# Values estimated by a neural network for possibly hypothetical materials (not calculations)

Task: estimate the ML-DFT-r2SCAN result for the (010) surface of Na5MoO4N (Cmc21).
Answer: mean tensile surface stress (τ11 + τ22)/2 0.06 N/m

Q: What does ML-DFT-r2SCAN give for BaPd4As3 (P4/mmm, no. 123)?
A: The lowest free-carrier plasma energy is 2.78 eV.